Estimates for ideal, clean interfaces

According to ML-r2SCAN+rVV10, a film of K (110) on tugarinovite-structured WO<sub>2</sub> (100) (remark: this method has passed no lab check, and failed one on pairs that react) has a work of separation of 0.8 J/m2.

At the ML-r2SCAN+rVV10 level, Ga (111) deposited on Zr (10-10) shows a work of separation of 3.3 J/m2.